{"compound": "monoclinic YBr2 (yttrium dibromide)", "space_group": "C2/c, No. 15", "method": "ML-HSE06 hybrid DFT", "electronic permittivity": 5.36}